A fitted model's guesses (not first-principles results).

Compound  Theory  Interfacial energy [J m⁻²]
Nb3Ir on BeTe (001)  ML-r2SCAN  1.27
RhGe on GaN (0001)  ML-r2SCAN  1.69
Hf3Si2 on AlGaN2(000-1)  ML-r2SCAN  0.10
ZrRh3 on Ge (111)  ML-r2SCAN  0.02
IrSn2 on InAlAs2 (110)  ML-r2SCAN  0.86
WIr3 on CdSe(10-10)  ML-r2SCAN  1.73
ZrIr2 on 3C-SiC (100)  ML-r2SCAN  1.46
Cu2As on AlN (000-1)  ML-r2SCAN  1.66
FeAl on β-Ga2O3 (-201)  ML-r2SCAN  -2.36
MgIn on diamond (110)  ML-r2SCAN  3.82
MgCu2 on 6H-SiC (0001)  ML-r2SCAN  1.59
HfGe on 6H-SiC(0001)  ML-r2SCAN  1.87
LaZn on ZnTe (110)  ML-r2SCAN  -1.38
Hf2Ga3 on SiGe(110)  ML-r2SCAN  0.81
ScPt3 on AlGaN2(0001)  ML-r2SCAN  1.20
ScIn3 on Ge (110)  ML-r2SCAN  0.47